P2/c YTaO4(001) on P4/nmm LaSF(001), fit 2 was studied in ML-r2SCAN+rVV10 with HSE06 band edges, where its VBM of YTaO4 relative to LaSF equals -1.8 eV.